Estimates only: a machine-learned model predicted what each named method would give, and no value below is a calculation or measurement. Some random noise has been added.

For the total association energy (energy released when the vacancy and all dopants come together, all species neutral) for a vacancy with one Mg and three B on neighbouring lattice sites in silicon, the surrogate HSE06 value is about 3.2 eV.
Going by surrogate HSE06, the interstitial-to-cluster binding energy for a single O interstitial attached to a vacancy decorated with two N on adjacent substitutional sites in Si (Fd-3m) (remark: all defects neutral) should be 2.3 eV.
With exchange and correlation described by surrogate HSE06, the cumulative binding energy for a vacancy whose nearest neighbours include two P and two Zn in Si (Fd-3m) (remark: all defects neutral) is 6.9 eV.
When a defect pair in silicon with the Ag-on-Si substitution next to Li at an interstitial site is treated with surrogate HSE06, the neutral binding energy (referenced to the two isolated neutral defects, positive if pairing is favoured) is 1.29 eV.
Surrogate HSE06 predicts the incremental binding energy (separate cluster and interstitial minus the combined complex, all neutral) for the defect in silicon made by adding an interstitial Li atom to a vacancy with one Ge on neighbouring lattice sites to be about 1.86 eV.
If you need the defect-pair binding energy (all species neutral, positive for attraction) for an extra Zn atom between lattice sites and substitutional S on the Si site side by side in SiGe, ordered as zinc blende (the real alloy is random), surrogate HSE06 gives about 1.5 eV.
The surrogate HSE06 data give the interstitial binding energy (relative to the existing neutral cluster and a distant neutral interstitial, positive if bound) for one Cr atom in an interstitial position trapped by a vacant site bordered by two Bi in substitutional positions in silicon as 2.22 eV.
